A fitted model's guesses for materials that may not exist (not first-principles results).

With ML-r²SCAN, we obtain for monoclinic PtBr2F2 (20-1) [C2/c, no. 15] (from the bulk band edges) an ionization energy of 7.53 eV. With ML-r2SCAN+rVV10, we obtain for amorphous Ga7Ge8Se65Te20 (remark: a learned potential made the glass) a ΔE_form of -0.09 eV per atom. Calculations on monoclinic HfSnSe4 [C2/m, no. 12] with ML-r2SCAN+rVV10 yield a Drude plasma frequency of 0.99 eV. With ML-r2SCAN+rVV10 with HSE06 band edges, we obtain for substitutional palladium on the arsenic site in monoclinic Ba3As14 [P21/c, no. 14] (under the most favorable growth conditions for the defect) (remark: further charges may be stable) a defect formation energy E^f for a mid-gap Fermi level of 1.51 eV. With ML-r2SCAN with HSE06's shift, we obtain for melt-quenched amorphous Al2O3-SiO2-HfO2 (molar ratio 35.1:48.6:16.2) (remark: a learned potential made the glass; this method failed a lab check) an estimated Tauc gap of 6.18 eV. With an ML model of the study of adsorption in HSE06 (starting from r2SCAN's structures), we obtain for the (11-20) surface of Ca2InN [P63/mmc] a CO adsorption energy (HSE06) of -1.17 eV. With ML-r2SCAN+rVV10 with HSE06 band edges, we obtain for an aluminum monovacancy in trigonal AlSiAs [P3m1, no. 156] (remark: further charges may be stable) a (+1/0) level relative to the valence band maximum of 0.52 eV. Calculations on monoclinic CaAg9Sn2BiSb3 [Cm, no. 8] with ML-r2SCAN+rVV10 yield an average linear thermal expansion coefficient at room temperature of 18.3 ppm/°C. With ML-r2SCANh, we obtain for triclinic HgZnSi2As3N [P-1, no. 2] a static εr of 14.6. Calculations on monoclinic Ba2Bi2O2S3 [C2/m, no. 12] with ML-r2SCAN+rVV10 yield an average electron effective mass of 0.51 m₀. Calculations on rhombohedral Al3Mo(BO3)4 [R32, no. 155] with ML-HSE yield an estimated band-gap energy of 4.40 eV. With ML-r²SCAN, we obtain for Rh and Pt on each other's sites in RhPtAs [P-62m] (charge: 0) an antisite pair formation energy (nearby sites) of 0.38 eV. With ML-HSE, we obtain for orthorhombic CrGe4 [Pmma, no. 51] an estimated band-gap energy of 0.00 eV. With ML-r2SCAN+U, we obtain for monoclinic K5NaCe2(SO4)6 [C2/m, no. 12] an average electron effective mass of 48 m₀. With ML-r²SCAN, we obtain for amorphous Si59Ti41 oxide (remark: a learned potential made the glass) a zero-frequency dielectric constant of 7.7. Calculations on full-Heusler Ba2AuSb with ML-HSE yield an estimated band-gap energy of 0.93 eV.